# Approximate values from a learned model

Calculations on GaAs0.125P0.875/InAs0.4375P0.5625 on Al0.6875Ga0.3125As(001) with ML-HSE06 + spin-orbit coupling (remark: this method failed a lab check) yield a conduction band lineup (InAs0.4375P0.5625 measured from GaAs0.125P0.875) of -0.42 eV.
Calculations on C6H9Cl3N2O5Sn in P-1 with ML-r2SCAN+rVV10 yield a valence-band hole effective mass of 8.1 mₑ.
Calculations on cubic Ga1 Pd1 Rh1 Sn1 in F-43m, No. 216 with ML-r2SCAN meta-GGA yield an estimated band gap E_g of 0.00 eV.
With ML-r2SCAN+rVV10 with HSE06 band edges, we obtain for a film of monoclinic YTaO4(010) on tetragonal AgAlSe2(101) a valence band lineup (YTaO4 measured from AgAlSe2) of -3.09 eV.
With ML-r2SCAN+U, we obtain for the (112) surface of HgV2(P2O7)2 in P-1 an IP of 6.67 eV.
Calculations on tetragonal Ru3 Ta2 Ti1 in P4/mmm, No. 123 with ML-r2SCAN meta-GGA yield a B_0 of 253 GPa.
Calculations on cubic YN(100) deposited on hexagonal Ru(10-10), coincidence cell 2 with ML-r2SCAN+rVV10 (remark: this method failed a lab check) yield a work per unit area to separate the interface into two free surfaces of 2.44 J m-2.
With ML-r2SCAN meta-GGA, we obtain for the (20-1) surface of Zn3BeTe4 in Cm a surface formation energy of 0.33 J m-2.